A fitted model's guesses for real and hypothetical materials (not simulated directly)

amorphous Si0.55Al0.45O1.497N0.185 | an ML model of a learned potential | density 2.6 g/cc
amorphous Ge52Ni48 oxide | an ML model of a learned potential | density 3.8 g/cc
amorphous Ge9Sb25Se66 | an ML model of a learned potential | density 4.8 g/cc
amorphous Sb59Al41 oxynitride with 27% N | an ML model of a learned potential | density 4.6 g/cc